According to ML-r2SCAN+rVV10, FrNa2Ag3Sb2 [No. 166] has a CBM effective mass of 0.22 m_e.

According to an ML model of a dielectric-dependent hybrid with spin–orbit coupling, the Ba0.5Ca0.5Sn0.5Ti0.5O3/LaAl0.75Sc0.25O3 heterojunction on KNbO3(001) (remark: this method failed a lab check) has a VBO (Ba0.5Ca0.5Sn0.5Ti0.5O3 − LaAl0.75Sc0.25O3) of -0.4 eV.

According to ML-r2SCAN meta-GGA, the neutral Ti vacancy (V_{Ti}) in Ti2SnO6 [No. 29] (Ti-rich) has a defect formation energy of 14.6 eV.

At the ML-r2SCAN+rVV10 with HSE06 band edges level, MgSe(100) (Fm-3m) with a HoAs(100) (Fm-3m) overlayer (remark: this method failed a lab check; 4f levels left out) shows a Schottky barrier height for electrons of 1.0 eV.

According to ML-r2SCAN+rVV10 with HSE06 band edges, YAlO3(110) (Pnma)/PtP2(100) (Pa-3), lattice match 4 has a VBO (YAlO3 − PtP2) of -3.2 eV.

According to ML-HSE06 hybrid DFT, Sr4P2O(110) surface [No. 139] (from the bulk band edges) has an ionization potential (IP) of 2.3 eV.

At the ML-r2SCAN with HSE06 band edges level, AuPb2 on AlGaN2(0001) (remark: this method failed a lab check) shows a Schottky barrier height for electrons of 1.4 eV.

According to ML-r2SCAN with HSE06's shift, amorphous Si62Ba20B18 oxynitride with 50% N (remark: a learned potential made the glass; this method failed a lab check) has an estimated Tauc band gap of 4.7 eV.